# Output of a DFT surrogate

glassy Hf17.5Zr7.5Y5.8Ti3.4O65.7
functional: ML-r2SCAN meta-GGA
remark: a learned potential made the glass
dielectric constant κ (static): 21.0

hexagonal BeO(10-10)/hexagonal WS2(0001) heterointerface
functional: ML-r2SCAN+rVV10 with HSE06 band edges
VBO (film relative to the substrate): -2.98 eV

glassy Zn26.9Si10In6.5O56.6
functional: ML-r2SCAN+rVV10
remark: a learned potential made the glass
material density: 4.95 g/cc

La6NiGa2 in P-62m
functional: ML-r2SCAN meta-GGA
unscreened plasma frequency: 2.21 eV

monolayer HfS2 on Hf(0001)
functional: ML-r2SCAN+rVV10 with HSE06 band edges
remark: this method failed a lab check
electron Schottky barrier: 0.43 eV

rhombohedral PdCoO2(0001)/orthorhombic Ca3VN3(100) interface
functional: ML-r2SCAN+rVV10
remark: this method failed a lab check
ideal work of separation: 2.62 J m⁻²

HfScTiB8Mo (10-11) surface in R32
functional: ML-r2SCAN meta-GGA
O adsorption energy (r2SCAN): -2.18 eV

epsilon-Fe2N-type V2C (11-20) surface
functional: ML-r2SCAN meta-GGA
E_vac − E_F: 3.42 eV

Ni3P4 in I4/mmm
functional: ML-r2SCAN meta-GGA
unscreened plasma frequency: 4.66 eV

Fm-3m Cu(111) on I-42d CdSiAs2(101)
functional: ML-r2SCAN+rVV10
remark: this method failed a lab check
ideal work of separation: 1.49 J m⁻²

glassy SbSeS (atomic ratio Sb:Se:S = 3:89:8)
functional: ML-r2SCAN+rVV10
remark: a learned potential made the glass
E: 11.6 GPa

Cu2V2O7 in C2/c, Cu and V on each other's sites, charge: 0
functional: ML-r2SCAN meta-GGA
antisite pair formation energy (nearby sites): 2.78 eV

In0.5Ga0.5As0.0625Sb0.9375/Al0.75In0.25Sb, coherently strained to (001)-oriented GaSb
functional: ML-HSE06+SOC
remark: this method failed a lab check
CBO (second layer relative to the first layer): 0.64 eV

SrZrV2O8 (101) surface in C2/m, from the bulk band edges
functional: ML-HSE06 hybrid DFT
ionization potential (IP): 8.55 eV

InSb/Hg0.375Mg0.625S0.0625Te0.9375, coherently strained to (110)-oriented CdTe
functional: ML-HSE06+SOC
remark: this method failed a lab check
VBO (first layer relative to the second layer): 0.92 eV

Yb6Zr2Ga4Si3C in P-4m2
functional: ML-DFT (PBEsol)
ΔE_f: -0.58 eV atom⁻¹

NpW6S8 (0001) surface in R-3
functional: ML-r2SCAN meta-GGA
surface energy per unit area: 0.76 J m⁻²

glassy Zn24.3W9.4In5.5O60.8
functional: ML-r2SCAN+rVV10
remark: a learned potential made the glass
material density: 6.25 g/cc

Y2SiO5 (10-1) surface in C2/c, from the bulk band edges
functional: ML-HSE06 hybrid DFT
ionization potential (IP): 8.04 eV

In in I4/mmm, dilute Cu solute
functional: ML-r2SCAN meta-GGA
ΔH_sol (elemental solute reference): 0.77 eV

bilayer Ta2CS2
functional: ML-r2SCAN+rVV10
remark: this method failed a lab check
W_sep: 0.385 J m⁻²

Fe2GeNF8 in P222_1
functional: ML-r2SCAN+U
hole effective mass: 29.4 mₑ

Cs2Ti2NbSe6 in R32
functional: ML-r2SCAN+rVV10
ΔE_f: -1.33 eV atom⁻¹

Y2CoB6 in Pbam
functional: ML-r2SCAN meta-GGA
estimated E_gap: 0.00 eV

NaCoPtO4 (101) surface in Imma, from the bulk band edges
functional: ML-r2SCAN+U
ionization potential (IP): 3.82 eV

NaNbO3/LaScO3 on KTaO3(001)
functional: an ML model of a dielectric-dependent hybrid+SOC
remark: this method failed a lab check
CBO (second layer relative to the first layer): 3.00 eV

YScZn4Ni16 in P1
functional: ML-r2SCAN meta-GGA
unscreened plasma frequency: 2.87 eV

BaHfC3O9 in P-6c2, v_{Ba} migration, ion charge: 2, path: the easiest
functional: ML-r2SCAN on a learned potential's paths
E_mig: 1.50 eV

Hf4SiC2 in Cmcm, (041) surface
functional: ML-RPBE
E_ads(O) from RPBE: -2.93 eV

Cmc21 MoP2(010) on R-3 Zn2SiO4(11-20)
functional: ML-r2SCAN+rVV10 with HSE06 band edges
remark: this method failed a lab check
electron Schottky barrier: 1.48 eV

AlAsO3 (001) surface in Pnma
functional: ML-r2SCAN meta-GGA
ionization potential (IP): 5.96 eV

P-6m2 GaSe(0001) on P63/mmc TlInS2(0001)
functional: ML-r2SCAN+rVV10 with HSE06 band edges
VBO (film relative to the substrate): -1.12 eV